ML estimates for known or invented materials (not first-principles results):

1. P-3m1 SnS2(0001) on Pm-3m CsPbF3(110): ML-r²SCAN+rVV10 with HSE06 band edges VBM of SnS2 relative to CsPbF3 -1.94 eV
2. Cu (space group Fm-3m), dilute Si solute: ML-r2SCAN enthalpy of dissolution of the solute from its elemental form -0.22 eV
3. orthorhombic Ti3B4 (001) on a cubic InAs (110) substrate: ML-r²SCAN+rVV10 (remark: this method failed a lab check) ideal work of separation (W_sep) 2.10 J/m2
4. InAs channel with an a-Si0.9Al0.1N1.3 dielectric: ML-r²SCAN with hybrid band edges (remark: a learned potential made the glass; this method failed a lab check) conduction band offset (CBO, Si0.9Al0.1N1.3 relative to InAs) 3.19 eV
5. cubic CsY3F10 (space group Fm-3m, No. 225), fluorine vacancy (V_F), under the most favorable growth conditions for the defect: ML-r²SCAN with HSE06 band edges (remark: further charges may be stable) defect formation energy E^f for a mid-gap Fermi level -2.06 eV
6. orthorhombic Tb5CoBi2 (210) surface (space group Pnma, No. 62): ML-r2SCAN surface energy γ 0.90 J/m2
7. monoclinic Rb2Ba3Bi4 (space group P2_1/c, No. 14): ML-r²SCAN+rVV10 estimated bandgap energy 0.45 eV
8. monoclinic CuTi(VO4)2 (100) surface (space group P2_1/m, No. 11), from the bulk band edges: ML-HSE06 VBM depth below vacuum 9.02 eV
9. orthorhombic Y6MnSi2B2 (space group Imm2, No. 44): ML-r2SCAN ΔE_f -0.45 eV atom⁻¹
10. tetragonal Y2Ge2O7 (001) on an orthorhombic CsPbBr3 (010) substrate: ML-r²SCAN+rVV10 with HSE06 band edges VBM of Y2Ge2O7 relative to CsPbBr3 -3.02 eV
11. hexagonal Cu2NiGe (space group P-6, No. 174): ML-r2SCAN rigidity modulus 48.2 GPa
12. NbSi2/GaN (10-10) interface: ML-r2SCAN interfacial energy σ 1.91 J/m2